Machine-learning estimates, not calculations

Task: estimate the ML-r2SCAN result for Oᵢ diffusion in 4H-silicon carbide (P6₃mc) (+2 charge state).
Answer: migration barrier 2.94 eV

Q: What does ML-predicted HSE06 give for As on Zr's site next to interstitial vanadium (V, which isn't a vacancy) in monoclinic ZrO2 (P21/c) (remark: shallow levels aren't counted)?
A: The triple acceptor level (3-/2-) above Ev is 4.83 eV.

Task: estimate the estimated HSE06 result for a nearest-neighbor Sn_Hf–Va_Hf pair in hafnium oxide (HfO₂) (Pca2₁).
Answer: E_bind (energy cost of separating the pair) for Sn_Hf⁰ + Va_Hf⁴⁻ -> (Sn_Hf-Va_Hf)⁴⁻ 0.28 eV

Task: estimate the ML-estimated HSE06 result for vanadium at an interstitial site next to vanadium at an interstitial site in silicon (Si) (remark: shallow levels aren't counted).
Answer: double donor level (+/2+) above Ev 0.42 eV

Task: estimate the ML-predicted HSE06 result for C on O's site next to Sr on Al's site in theta-Al2O3 (C2/m).
Answer: E_bind (energy cost of separating the pair) for neutral defects 2.54 eV